Estimates from a network trained on simulations for real and hypothetical materials.

At the ML-r2SCAN+rVV10 with HSE06 band edges level, cubic BaTe(100) deposited on antifluorite Na2O(110), lattice match 2 shows a valence offset (film less substrate) of 1.20 eV.

At the ML-r2SCAN+rVV10 with HSE06 band edges level, Pm-3m BaZrO3(110) on P-4m2 Si3Ge(112) [diamond structure (110)] shows a valence offset (film less substrate) of -3.98 eV.

At the ML-r2SCAN+rVV10 with HSE06 band edges level, orthorhombic SrGa2Te4(010) deposited on monoclinic Zn2V2O7(021) shows a valence offset (film less substrate) of 3.12 eV.

According to ML-r2SCAN+rVV10 with HSE06 band edges, I-42d CuInS2(110) on R-3c NdGaO3(10-14) (remark: 4f levels left out) has a valence offset (film less substrate) of 2.77 eV.